Estimated by a model fitted to DFT

hafnon (hafnium silicate), Sn-Mg pair (Sn_Hf–Mg_Si) / surrogate HSE06 (remark: shallow levels aren't counted) / (2+/+) level relative to the valence band maximum 0.08 eV
2H-tungsten diselenide [#194], O-In pair (Oᵢ–In_W) / ML-HSE06 (remark: shallow levels aren't counted) / (−/2−) level relative to the valence band maximum 0.68 eV
h-BN [P63/mmc], interstitial Be next to interstitial F / estimated HSE06 (remark: shallow levels aren't counted) / (+/−) level relative to the valence band maximum 4.54 eV
zinc oxide, C-As pair (C_O–As_Zn) / ML-HSE06 (remark: shallow levels aren't counted) / (2+/+) level relative to the valence band maximum 1.59 eV
4H-silicon carbide, Se-Mg pair (Se_Si–Mg_Si) / ML-estimated HSE06 (remark: shallow levels aren't counted) / (+/0) level relative to the valence band maximum 0.42 eV
HfZrO4 [Pc], interstitial Cu next to interstitial H, an ordered alloy / ML-estimated HSE06 (remark: shallow levels aren't counted) / (3+/2+) level relative to the valence band maximum 2.09 eV
silicon, Li-Sb pair (Liᵢ–Sb_Si) / ML-estimated HSE06 (remark: shallow levels aren't counted) / (2+/0) level relative to the valence band maximum 0.99 eV
rutile titanium dioxide [#136], Na-Cl pair (Naᵢ–Cl_O) / estimated HSE06 (remark: shallow levels aren't counted) / (4+/2+) level relative to the valence band maximum 0.42 eV
beta-silicon nitride, Cd-B pair (Cd_Si–B_Si) / ML-predicted HSE06 (remark: shallow levels aren't counted) / (2−/3−) level relative to the valence band maximum 2.64 eV
α-quartz silica [#154], Sn-Nb pair (Sn_Si–Nb_Si) / ML-HSE06 (remark: shallow levels aren't counted) / (0/−) level relative to the valence band maximum 5.4 eV
2H-tungsten disulfide [#194], Fe-vacancy pair (Feᵢ–V_W) / ML-predicted HSE06 (remark: shallow levels aren't counted) / (0/−) level relative to the valence band maximum 0.51 eV
zinc-blende InP [F-43m], C on In's site next to a vacancy of In / estimated HSE06 (remark: shallow levels aren't counted) / (−/2−) level relative to the valence band maximum 0.77 eV
α-Al2O3 [R-3c], Zr on Al's site next to interstitial Li / surrogate HSE06 (remark: shallow levels aren't counted) / (0/−) level relative to the valence band maximum 7.26 eV
MgO [Fm-3m], F on O's site next to a vacancy of Mg / estimated HSE06 (remark: shallow levels aren't counted) / (+/0) level relative to the valence band maximum 0.35 eV
cubic diamond (carbon), Sn-I pair (Sn_C–I_C) / ML-estimated HSE06 (remark: shallow levels aren't counted) / (0/−) level relative to the valence band maximum 4 eV
tetragonal germanium dioxide, Na-Fe pair (Naᵢ–Feᵢ) / ML-HSE06 (remark: shallow levels aren't counted) / (3+/2+) level relative to the valence band maximum 1.7 eV
2H-molybdenum disulfide, O-Ba pair (O_S–Ba_Mo) / estimated HSE06 (remark: shallow levels aren't counted) / (0/−) level relative to the valence band maximum 0.52 eV
rhombohedral lanthanum aluminate, Na-Na pair (Na_La–Na_Al) / surrogate HSE06 (remark: shallow levels aren't counted) / (+/0) level relative to the valence band maximum 0.36 eV
monoclinic zirconia, Be-In pair (Beᵢ–In_Zr) / surrogate HSE06 (remark: shallow levels aren't counted) / (2+/+) level relative to the valence band maximum 0.17 eV
hexagonal lanthanum oxide [#164], Nb-In pair (Nb_La–In_La) / ML-HSE06 (remark: shallow levels aren't counted) / (+/0) level relative to the valence band maximum 3.89 eV
gallium arsenide, N-Zn pair (Nᵢ–Zn_Ga) / ML-estimated HSE06 (remark: shallow levels aren't counted) / (−/2−) level relative to the valence band maximum 1.18 eV
gallium nitride, Y-C pair (Y_Ga–C_N) / ML-HSE06 (remark: shallow levels aren't counted) / (0/−) level relative to the valence band maximum 1.4 eV
cubic indium oxide, Sn-Be pair (Sn_In–Be_In) / surrogate HSE06 (remark: shallow levels aren't counted) / (+/0) level relative to the valence band maximum 0.86 eV
aluminum nitride, Fe-As pair (Fe_Al–As_Al) / ML-estimated HSE06 (remark: shallow levels aren't counted) / (+/0) level relative to the valence band maximum 3.46 eV
CuAu-type InGaAs₂, Na-Ga pair (Naᵢ–Gaᵢ), an ordered alloy / ML-predicted HSE06 (remark: shallow levels aren't counted) / (2+/0) level relative to the valence band maximum 0.56 eV
monoclinic HfO2 [P21/c], C on O's site next to Mo on Hf's site / estimated HSE06 (remark: shallow levels aren't counted) / (0/−) level relative to the valence band maximum 3.59 eV
cubic scandium oxide [#206], Sr-Cl pair (Sr_Sc–Cl_O) / ML-predicted HSE06 (remark: shallow levels aren't counted) / (+/0) level relative to the valence band maximum 0.67 eV
rutile tin dioxide [#136], La-Cd pair (La_Sn–Cd_Sn) / ML-predicted HSE06 (remark: shallow levels aren't counted) / (−/2−) level relative to the valence band maximum 1.48 eV
InGaZnO4 [P2/m], Ag on Zn's site next to P on In's site, an ordered alloy / estimated HSE06 (remark: shallow levels aren't counted) / (2+/+) level relative to the valence band maximum 0.52 eV
zinc-blende GaP [F-43m], Al on Ga's site next to interstitial Mn / ML-predicted HSE06 (remark: shallow levels aren't counted) / (+/0) level relative to the valence band maximum 1.27 eV
cubic boron arsenide [#216], Ni-Ag pair (Niᵢ–Ag_B) / ML-predicted HSE06 (remark: shallow levels aren't counted) / (−/2−) level relative to the valence band maximum 1.4 eV